Estimates for ideal, clean interfaces

Calculations on a MgPd (100)/rock-salt niobium nitride (100) junction with surrogate r2SCAN+rVV10 yield a work of separation per unit area of 2.4 J/m^2.
Calculations on a calcium hydride chloride (001)/tellurium trioxide (01$\bar{1}$2) junction with surrogate r2SCAN+rVV10 yield a work of separation per unit area of 0.6 J/m^2.
With surrogate r2SCAN+rVV10, we obtain for a hexagonal cobalt (0001)/cubic hafnium oxide (111) junction (remark: this method failed a lab check: work of separation) a work of separation per unit area of 1.1 J/m^2.
With surrogate r2SCAN+rVV10, we obtain for P21/c Co2Al9(101) on P63/mmc GaS(0001) (remark: this method failed a lab check: work of separation) a work of separation per unit area of 0.7 J/m^2.
Calculations on La(001) on AlF3(11−20) (rhombohedral trifluoride structure) with surrogate r2SCAN+rVV10 (remark: this method failed a lab check: a work of adhesion's change between two substrates) yield an interface separation energy of 0.7 J/m^2.
Calculations on a CuMnAs (100)/RbSmSe$_{2}$ (0001) junction with surrogate r2SCAN+rVV10 (remark: this method failed a lab check: work of separation) yield a work of separation per unit area of 0.3 J/m^2.
Calculations on a niobium (110)/beryllium (0001) junction with surrogate r2SCAN+rVV10 yield a work of separation per unit area of 4 J/m^2.
With surrogate r2SCAN+rVV10, we obtain for a silver (100)/Nb$_{5}$Te$_{4}$ (110) junction a work of separation per unit area of 1.1 J/m^2.
Calculations on P4/mmm TiAl(101) on Pna21 CdP2(010) with surrogate r2SCAN+rVV10 (remark: this method failed a lab check: work of separation) yield a work of separation per unit area of 1.8 J/m^2.
Calculations on a xenon (100)/Cu$_{2}$CdSiTe$_{4}$ (001) junction with surrogate r2SCAN+rVV10 yield a work of separation per unit area of 0.2 J/m^2.
Calculations on P63/mmc Dy(0001) on P63/mmc Sr(0001) with surrogate r2SCAN+rVV10 yield a work of separation per unit area of 1.3 J/m^2.
With surrogate r2SCAN+rVV10, we obtain for a copper (100)/cobalt digermanide (111) junction a work of separation per unit area of 2.5 J/m^2.
Calculations on Fm-3m ThO2(110) on P-3m1 La2O2Se(01-11) with surrogate r2SCAN+rVV10 yield a work of separation per unit area of 0.9 J/m^2.
Calculations on Fd-3m YIr2(110) on P42/mnm MoO2(100) with surrogate r2SCAN+rVV10 yield a work of separation per unit area of 2.7 J/m^2.
With surrogate r2SCAN+rVV10, we obtain for a ZrNi$_{3}$ (0001)/tantalum nitride (10$\bar{1}$0) [P$\bar{6}$2m] junction a work of separation per unit area of 4 J/m^2.
Calculations on P-62m Pd2Si(0001) on P63/mmc WS2(0001) with surrogate r2SCAN+rVV10 (remark: this method failed a lab check: work of separation) yield a work of separation per unit area of 1 J/m^2.
Calculations on a holmium arsenide (100)/strontium titanate (110) junction with surrogate r2SCAN+rVV10 (remark: this method failed a lab check: work of separation) yield a work of separation per unit area of 1 J/m^2.
Calculations on a zirconium monotelluride (10$\bar{1}$1)/titanium dioxide (101) [I4$_{1}$/amd] junction with surrogate r2SCAN+rVV10 (remark: this method failed a lab check: work of separation) yield a work of separation per unit area of 2.4 J/m^2.
Calculations on a molybdenum monocarbide (10$\bar{1}$0)/LaPd$_{3}$ (110) junction with surrogate r2SCAN+rVV10 yield a work of separation per unit area of 3.6 J/m^2.
Calculations on a LiZn (111)/tantalum diboride (10$\bar{1}$1) junction with surrogate r2SCAN+rVV10 yield a work of separation per unit area of 1.9 J/m^2.
With surrogate r2SCAN+rVV10, we obtain for P6/mmm TaB2(10-12) on Cmcm Hf3AlN(010) a work of separation per unit area of 4.5 J/m^2.
Calculations on P63/mmc Tm(0001) on Pm-3m ScRh3(111) with surrogate r2SCAN+rVV10 yield a work of separation per unit area of 4 J/m^2.
Calculations on a lutetium monosulfide (100)/cobalt distannide (110) junction with surrogate r2SCAN+rVV10 yield a work of separation per unit area of 1.5 J/m^2.
With surrogate r2SCAN+rVV10, we obtain for a Ti$_{3}$AlC (100)/calcium hexafluoroplatinate (11$\bar{2}$0) junction (remark: this method failed a lab check: work of separation) a work of separation per unit area of 3.8 J/m^2.
With surrogate r2SCAN+rVV10, we obtain for a LiPd (0001)/gold (100) junction a work of separation per unit area of 2.8 J/m^2.
Calculations on I4/mmm WSi2(101) on P63mc GaN(10-10) with surrogate r2SCAN+rVV10 (remark: this method failed a lab check: work of separation) yield a work of separation per unit area of 2.3 J/m^2.
Calculations on P42/mnm IrO2(101) on R-3m CsICl2(01-12) with surrogate r2SCAN+rVV10 (remark: this method failed a lab check: work of separation) yield a work of separation per unit area of 0.7 J/m^2.
With surrogate r2SCAN+rVV10, we obtain for a Ta$_{2}$AlC (0001)/indium antimonide (110) junction (remark: this method failed a lab check: work of separation) a work of separation per unit area of 2.4 J/m^2.
Calculations on a vanadium aluminum carbide (0001)/gallium antimonide (110) junction with surrogate r2SCAN+rVV10 (remark: this method failed a lab check: work of separation) yield a work of separation per unit area of 2.8 J/m^2.
With surrogate r2SCAN+rVV10, we obtain for a SmRh (111)/trititanium aluminide (0001) junction a work of separation per unit area of 3.6 J/m^2.
With surrogate r2SCAN+rVV10, we obtain for a PtIn$_{2}$ (111)/copper(I) bromide (110) junction (remark: this method failed a lab check: work of separation) a work of separation per unit area of 0.7 J/m^2.
With surrogate r2SCAN+rVV10, we obtain for a Ti$_{5}$Te$_{4}$ (100)/sodium bromide (110) junction (remark: this method failed a lab check: work of separation) a work of separation per unit area of 0.2 J/m^2.